Rough figures, taken from calculations and perturbed at random.

Result for the Au (100)/single-layer HfS₂ junction, approximate r2SCAN+rVV10 level, work per unit area to rigidly separate the interface: 0.72 J m-2.
If approximate r2SCAN meta-GGA is used for a Zn-on-Ga substitution next to a C-on-N substitution in α-gallium nitride, the resulting ΔE relative to the closest pair (lowest found, q = -2, d = 3.23 Å) is about -0.41 eV.
The value we adopt for the approximate HSE06 with spin–orbit coupling change in electron barrier height (ΔΦB,n) of the a-Ti₀.₃₃(Si,Ge)0.67/Si₀.₅Ge₀.₅ interface with As replacing Ge at site 1 of the amorphous film (1 Ti and 4 Ge neighbours, sample 2) is about -0.08 eV.
Based on approximate HSE06 with spin–orbit coupling, the E_seg relative to the bulk for a-Ti₀.₅₀Si₀.₅₀/Si contact sample 1 with interstitial Sb in the film (site 2, neighbors: 3 Ti, 6 Si) is estimated at -0.49 eV.
Applied to the MgSe/MgSTe (18.75% Te) interface on MgSe(001), approximate HSE06 with spin–orbit coupling gives the CBO (MgS₀.₈₁₂₅Te₀.₁₈₇₅ relative to MgSe) as 0.09 eV.
